Estimates for ideal, clean interfaces

P4/mbm Hf3Ge2(100) on Pmn21 Cu2ZnSiS4(010) | ML-r²SCAN+rVV10 (remark: this method failed a lab check: work of separation) | work of separation: 1.99 J/m²
Cr3C (011) [Pnma] with a ZrS (001) [P4/nmm] overlayer | ML-r²SCAN+rVV10 | work of separation: 2.86 J/m²
I41md TaAs(001) on Fm-3m Pt(111) | ML-r²SCAN+rVV10 | work of separation: 6.28 J/m²
C2/c Ta6S(001) on I4/mcm Nb5Si3(101) | ML-r²SCAN+rVV10 | work of separation: 4.76 J/m²
YIr2 (111) [Fd-3m] with a Ti6Ge5 (110) [Ibam] overlayer | ML-r²SCAN+rVV10 | work of separation: 4.28 J/m²
Cu3NbS4 (100) [P-43m] with a VIr3 (100) [Pm-3m] overlayer | ML-r²SCAN+rVV10 (remark: this method failed a lab check: work of separation) | work of separation: 2.45 J/m²
ZrRu (111) [Pm-3m] with a Mo2C (010) [Pbcn] overlayer | ML-r²SCAN+rVV10 | work of separation: 4.64 J/m²
Zr5Te4 (110) [I4/m] with a Nb2C (100) [Pnma] overlayer | ML-r²SCAN+rVV10 | work of separation: 2.26 J/m²
Y2C3 (100) [I-43d] with a Ni3S2 (10-11) [R32] overlayer | ML-r²SCAN+rVV10 | work of separation: 2.23 J/m²
MnTiO3 (0001) [R-3] with a C (111) [Fd-3m] overlayer | ML-r²SCAN+rVV10 | work of separation: 1.31 J/m²
P-421m BaTe3(101) on R-3m RbTbS2(10-14) | ML-r²SCAN+rVV10 | work of separation: 0.54 J/m²
TaNi2 (112) [I4/mmm] with a Cu (100) [Fm-3m] overlayer | ML-r²SCAN+rVV10 | work of separation: 3.5 J/m²
P63/mmc V2AlC(0001) on Pm-3m RuAl(110) | ML-r²SCAN+rVV10 | work of separation: 5.25 J/m²
Cmc21 MoP2(010) on Cmcm ScSi(001) | ML-r²SCAN+rVV10 | work of separation: 1.95 J/m²
Nb (111) [Im-3m] with a TiH2 (101) [I4/mmm] overlayer | ML-r²SCAN+rVV10 | work of separation: 2.82 J/m²
Nb6C5 (11-1) [C2/m] with a Mo (110) [Im-3m] overlayer | ML-r²SCAN+rVV10 | work of separation: 4.09 J/m²
CuZn (110)–B-type pentoxide-type Nb2O5 (100) interface | ML-r²SCAN+rVV10 (remark: this method failed a lab check: a work of adhesion's change between two substrates) | work of separation: 0.88 J/m²
CaZn2As2 (10-11) [P-3m1] with a MnSb (10-11) [P6_3/mmc] overlayer | ML-r²SCAN+rVV10 (remark: this method failed a lab check: work of separation) | work of separation: 0.96 J/m²
Hf (0001)–Co2Si-type Ni2Si (210) interface | ML-r²SCAN+rVV10 (remark: this method has passed no lab check, and failed one on pairs that react) | work of separation: 4.38 J/m²
KAs (001) [P2_12_12_1] with a Sc2C (10-10) [P-3m1] overlayer | ML-r²SCAN+rVV10 (remark: this method failed a lab check: work of separation) | work of separation: 1.12 J/m²
Fm-3m Ag(100) on P42/ncm AuBr(001) | ML-r²SCAN+rVV10 (remark: this method failed a lab check: work of separation) | work of separation: 0.57 J/m²
Re (0001)–Mo-terminated A15-type Mo3Si (110) interface | ML-r²SCAN+rVV10 (remark: this method has passed no lab check, and failed one on pairs that react) | work of separation: 5.07 J/m²
V (100) [Im-3m] with an YSi2 (001) [I4_1/amd] overlayer | ML-r²SCAN+rVV10 | work of separation: 4.03 J/m²
LaSF (001) [P4/nmm] with a NdSb (100) [Fm-3m] overlayer | ML-r²SCAN+rVV10 (remark: this method failed a lab check: work of separation) | work of separation: 0.56 J/m²